Estimates, from a fitted model

Each compound, then its ML-estimated Debye temperature [K]
Fe1.906As0.0555P0.0011O3 565
hexagonal PdMgDy (P-62m, No. 189) 207
tetragonal Ni2NaSe2 (I4/mmm, No. 139) 225
HO6 243
RhMnSi 402
LuMn2 295
Co0.61Fe1.39CrGa 417
Pd4Er3Ge4 281
Ti3CuMgSrO9 562
cubic TiNbDy (Im-3m, No. 229) 206
V0.25Nb0.75 280
Tl2Rb3 98.6
Pb0.85Sr0.15Se 179
SmIr2As2 259
TmSnPd 256
MnEuAs2 239
Cu4EuB4 395
W5Al4 408
EuIn3.2Sn0.8 157
CsZn2Se1.84S0.16 185
orthorhombic Lu0.16Sc0.84MnSi (Pnma, No. 62) 449
ZrHg12 99.5
PdBi2Ni 185
Pd2LuAs 210
Ag3Mg2SbO6 355
LuCu4Rh 299
GaErBa2O5 352
Dy2Ga8Fe 314
FeKCsBr4 139
Ni3BeN 384
Mn2.15Si0.05B1.95Ir5 295
V2.95Nb0.05Sb2 250